Estimates from a network trained on simulations for materials that may not exist (not simulated directly)

* BaSrSbBr (space group R3m): ML-r2SCAN+rVV10 electron mass parallel to the c-axis 0.39 mₑ
* RbMoAsO6 (space group Ima2, no. 46): ML-r²SCAN electron mass parallel to the c-axis 3.1 mₑ
* CsLaTeS (space group R3m, no. 160): ML-r2SCAN+rVV10 electron mass parallel to the c-axis 0.60 mₑ
* C5H7ClO2 (space group P2_12_12_1, no. 19): ML-r2SCAN+rVV10 electron mass parallel to the c-axis 7.4 mₑ
* Li16Ac12Ce3BiS32 (space group P1): ML-r2SCAN+rVV10 electron mass parallel to the c-axis 3.5 mₑ
* Li8(CN)(CN2)3S9 (space group P3m1, no. 156): ML-r2SCAN+rVV10 electron mass parallel to the c-axis 8.1 mₑ
* Mg2CeNpN4 (space group Fmm2): ML-r²SCAN electron mass parallel to the c-axis 9.9 mₑ
* CsPuHF6 (space group P1, no. 1): ML-r2SCAN+rVV10 electron mass parallel to the c-axis 25.6 mₑ